MgSe/In0.0625Al0.9375As heterojunction, coherently strained to (001)-oriented MgS0.5Se0.5; ML-HSE06 + spin-orbit coupling (remark: this method failed a lab check); barrier height for electrons going from MgSe to In0.0625Al0.9375As -0.11 eV
P-3m1 BaMg2As2(0001) on I4/mmm Ba4As2O(101); ML-r2SCAN+rVV10 with HSE06 band edges; barrier height for holes going from BaMg2As2 to Ba4As2O -0.21 eV
BAs(001) with an ErSb overlayer; ML-r2SCAN with HSE06 band edges (remark: this method failed a lab check; 4f levels left out); n-type Schottky barrier 1.25 eV
AlBe3PS3 [Pmc21], (010)-oriented surface; ML-r2SCAN; ionization potential (IP) 6.17 eV
Y4Si3S12 [P21/c]; ML-r2SCANh; estimated E_gap 3.38 eV
CdNa6Cl8 [Fm-3m], Ag on the Cd site (AgCd); ML-HSE06 (remark: further charges may be stable); charge-state transition level (0/+1) referenced to the VBM 0.62 eV
Ge3TeSe2 [P-3m1], Se on Ge's site, in the growth that favours it most; ML-r2SCAN+rVV10 with HSE06 band edges (remark: further charges may be stable); formation energy (EF = Eg/2) 0.76 eV
In0.1875Al0.8125N/Al0.125Ga0.875N on Al0.5Ga0.5N(10−10); ML-HSE06 + spin-orbit coupling (remark: this method failed a lab check); barrier height for electrons going from In0.1875Al0.8125N to Al0.125Ga0.875N -0.08 eV
Eu2O3 [Cmcm], (112)-oriented surface; ML-r2SCAN; surface formation energy 0.98 J m⁻²
a-Zn-Ge-O (cation ratio Zn:Ge = 56:44); ML-r2SCAN (remark: a learned potential made the glass); dielectric constant κ (static) 10.7
R-3m Y2C(0001) on I4/mmm Nd2O2Te(103); ML-r2SCAN+rVV10 with HSE06 band edges (remark: this method failed a lab check; 4f levels left out); n-type Schottky barrier 0.23 eV
stack of two CaBr2(K2O)2 monolayers; ML-r2SCAN+rVV10 (remark: this method failed a lab check); energy per unit area required to separate the layers 0.328 J m⁻²
Rh2GaNa3O6 [C2/m]; ML-r2SCAN; hole effective mass mh* 6.2 m_e
PtBaTe [P-6m2]; ML-r2SCAN+rVV10; ħω_p 1.27 eV
ZnSe(110) with a V2C overlayer; ML-r2SCAN with HSE06 band edges (remark: this method failed a lab check); n-type Schottky barrier 0.61 eV
SnInO [P4/nmm], (102)-oriented surface; ML-r2SCAN+rVV10; surface formation energy 0.53 J m⁻²
Ir7Bi3Fe14O40 [Cm]; ML-r2SCAN; formation enthalpy -1.34 eV atom⁻¹
La4PtIr [Cmmm]; ML-r2SCAN; ħω_p 3.17 eV
Y2Er2Li2TeO10 [P21/c], (100)-oriented surface; ML-r2SCAN; surface formation energy 1.10 J m⁻²
YScP4Pd6Pt6 [C2]; ML-r2SCAN; formation enthalpy -0.79 eV atom⁻¹
CrLa2N3 [C2/c]; ML-r2SCAN; elastic shear modulus 67 GPa
Ag2ZnSiTe4 [Pc]; ML-r2SCAN; high-frequency dielectric constant 8.9
Sr2NBr(0001) grown on Tm2O2S(0001); ML-r2SCAN+rVV10 (remark: this method failed a lab check); work per unit area to separate the interface into two free surfaces 0.23 J m⁻²
AsO2H2 [P-3m1]; ML-r2SCAN+U; formation enthalpy -0.95 eV atom⁻¹